Estimates, from a fitted model

# ML-estimated band gap [eV]
Sr3Ge(AsSe4)2: 1.38
K2Sn0.98Ga0.02I5.97: 1.41
DySeI: 2.85
K2Er2Ti3O10: 3.37
Tl2Hg2.7Mg0.3S4: 1.98
Ga0.94Pd0.06Sb [F-43m]: 0.67
Cs3Bi1.15Sb0.85Br9: 2.39
CoCrGd2O6: 1.38